Properties predicted by machine learning for known or invented materials (not first-principles results)

| Crystal | Method | Remark | Interfacial work of separation [J m-2] |
|---|---|---|---|
| interface between copper(111) and fluorite-type lead fluoride (111) | ML-r2SCAN+rVV10 | this method failed a lab check | 0.65 |